Mg8MnGeN8 (C2/c); ML-r²SCAN; hole effective mass m_p*: 2.9 m0
amorphous SiO2/HfO2 with a mixed-oxide dipole layer (50% Mg, 50% Y); ML-r²SCAN (remark: a learned potential made the glass; this method failed a lab check; the HfO2 is largely crystalline); V_t shift: -0.37 V
Ir3Al–Al2O3 interface; ML-r²SCAN (remark: a learned potential made the glass; this method failed a lab check); gate electrode EWF: 4.6 eV
ZnBa4Se5 (Cmc21); ML-r²SCAN; ion-clamped dielectric constant (r²SCAN): 5.1
Nb3Se4 on Si(110); ML-r2SCAN with HSE06 band edges (remark: this method failed a lab check); barrier height Φ_Bn: 0.4 eV
MgGaO(PO4) (P-1); ML-HSE06; predicted bandgap energy: 6.0 eV
AuCu3 (I4/mmm), (001) face; an ML model of the study of adsorption in HSE06 (starting from r2SCAN's structures); hybrid-DFT (HSE06) adsorption energy for *H: -0.1 eV
PbHgPaBr6 (P-31c); ML-HSE06; electronic part of the relative permittivity (ε_el): 3.8
ScTiN2 (I41/amd), (103) face; ML-r²SCAN; E_vac − E_F: 2.4 eV
PdTeSe in bilayer form; ML-r2SCAN+rVV10 (remark: this method failed a lab check); work of separation: 0.60 J/m²
β-In0.5Al0.5GaO3/β-Al0.25In0.25Ga1.5O3, coherently strained to (010)-oriented β-Al0.5Ga1.5O3; an ML model of a dielectric-dependent hybrid with spin–orbit coupling (remark: this method failed a lab check); VBM of β-Al0.5In0.5GaO3 relative to β-Al0.25In0.25Ga1.5O3: 0.2 eV
Y6MgSi2S14 (P3); ML-HSE06; electronic part of the relative permittivity (ε_el): 6.2
LiIn4AgSe6Br2 (P1); ML-r2SCAN+rVV10; enthalpy of formation: -0.8 eV atom⁻¹
Pnma Cr3C2(001) deposited on I4/mmm Tb2O2Te(101); ML-r2SCAN+rVV10 (remark: this method failed a lab check); work of separation: 1.6 J/m²
Ag3Sn contact to In2AsP(001); ML-r2SCAN with HSE06 band edges (remark: this method failed a lab check); barrier height Φ_Bn: 0.0 eV
Cmcm Hf3AlN(001) deposited on Cmcm Ta3N5(001), fit 2; ML-r2SCAN+rVV10 (remark: this method failed a lab check); work of separation: 3.5 J/m²
SrBiFeHfO6 (R3); ML-r²SCAN; predicted bandgap energy: 2.0 eV
GaNH3F3 in bilayer form; ML-r2SCAN+rVV10 (remark: this method failed a lab check); work of separation: 0.54 J/m²
Al3Au2Sn3 (R3m); ML-r2SCAN+rVV10; bulk modulus K: 82 GPa
Mg5Pt5Sb (P3m1), (11-20) surface; ML-r2SCAN+rVV10; E_vac − E_F: 4.2 eV
Re(0001) on Ga2O3(01−12) (corundum structure); ML-r2SCAN+rVV10 with HSE06 band edges; barrier height Φ_Bn: 1.3 eV
amorphous hafnium tungsten oxynitride (Hf0.77W0.23O1.54N0.46); ML-r2SCAN with HSE06's shift (remark: a learned potential made the glass; this method failed a lab check); predicted band gap energy by the Tauc method: 3.4 eV
Pm-3m ZrIr3(110)/F-43m AlSb(110) stack; ML-r2SCAN+rVV10 with HSE06 band edges (remark: this method failed a lab check); barrier height Φ_Bn: 1.0 eV
ZrWMo14 (Cmmm), (001) face; ML-r²SCAN; E_vac − E_F: 4.5 eV
Cu9Ga4 (P-43m), (100) surface; ML-r²SCAN; γ_surf: 1.3 J/m²
Ni3(AsO4)(As2O7) (P21/c), (100) face; ML-r²SCAN; E_vac − E_F: 7.0 eV
Sr6Y4Al3Zn6Ag3Pt8 (P-4m2); ML-r²SCAN; predicted bandgap energy: 0.0 eV
Ta2Se2O9 (Cc), missing selenium atom, at the chemical potential limit most favorable to the defect; ML-r2SCAN with HSE06 band edges (remark: further charges may be stable); defect formation energy at mid-gap: 3.7 eV
Na0.5K0.5SbO3/AgTaO3, coherently strained to (001)-oriented KNbO3; an ML model of a dielectric-dependent hybrid with spin–orbit coupling (remark: this method failed a lab check); CBM of AgTaO3 relative to K0.5Na0.5SbO3: 2.3 eV
NiRhB (F-43m); ML-r²SCAN; shear modulus μ: 73 GPa
KCo4Au (P-6m2), (0001) face; ML-r²SCAN; E_vac − E_F: 2.2 eV
Bi impurity in Ru at T = 850 K; ML-r²SCAN; GB segregation free energy: -1.0 eV